# Neural-network predictions for materials that may not exist (not calculations)

Formula  Symmetry  System  Method  Remark  Result
P-6m2 MoP(10-10) on P4/mmm TiAlN2(001) [rock salt (100)]  -  -  ML-r²SCAN+rVV10  this method failed a lab check  work of separation W_sep 2.78 J m⁻²
Au3HfTa3O11  R-3c  -  ML-DFT (r2SCAN)  -  average linear thermal expansion coefficient at 300 K 3.8 ppm/°C
crystalline IrNb on amorphous HfO2 with 4.5 O/nm² between them  -  -  ML-DFT (r2SCAN)  a learned potential made the glass; this method failed a lab check  effective work function (EWF) 4.50 eV
Fe2MoO6 (iron molybdenum oxide)  P42/mnm  -  ML-r²SCAN+U  without LO-TO splitting  ω_max(Γ) 816 cm⁻¹
orthorhombic La2TiO5  -  Ti–La exchange defect, charge: 0  ML-DFT (r2SCAN)  -  formation energy of a close antisite pair 3.52 eV
SrCaSiBi2  Cmc21  -  ML-r²SCAN+rVV10  without LO-TO splitting  ω_max(Γ) 328 cm⁻¹
Ti0.51Si0.29Sc0.2O1.05N0.57 glass  -  -  an ML model of a learned potential  -  mass per unit volume 3.84 g/cm^3
Sr2TiO4(001)–Al(111) interface  -  -  ML-r²SCAN+rVV10 with HSE06 band edges  -  Schottky barrier to the conduction band -0.16 eV
CaP7 (calcium phosphide)  P21/c  V_Ca defect, growth conditions giving the lowest defect formation energy  ML-r²SCAN with HSE06 band edges  further charges may be stable  ΔHf (EF = E_VBM + Eg/2) 1.50 eV
PdTe2–PdSe2 monolayer interface  -  -  ML-r²SCAN+rVV10 with HSE06 band edges  this method failed a lab check  Schottky barrier to the conduction band 1.00 eV
β-(AlxIn1−x)2O3 (x = 0.75)/β-(InxGa1−x)2O3 (x = 0.125), (−201) orientation, at the in-plane lattice constant of β-Al1.5In0.5O3  -  -  an ML model of a dielectric-dependent hybrid with spin–orbit coupling  this method failed a lab check  barrier height for holes going from β-Al1.5In0.5O3 to β-In0.25Ga1.75O3 -0.21 eV
Hf2TaCo4Ru2Ge3  I4/mmm  -  ML-DFT (r2SCAN)  -  formation enthalpy -0.46 eV/atom
Na2ZrI2Cl4  C2/m  -  ML-r²SCAN+rVV10  -  CBM effective mass 3.0 m_e
Rb2MgHg4I8Br4  P3  -  ML-r²SCAN+rVV10  -  effective hole mass 2.53 m_e
MnHf2TaN5  C2  -  ML-r²SCAN+rVV10  -  formation enthalpy -1.49 eV/atom
CsGaCl4  Pnma  (210) surface  ML-DFT (r2SCAN)  -  ionization potential (IP) 7.95 eV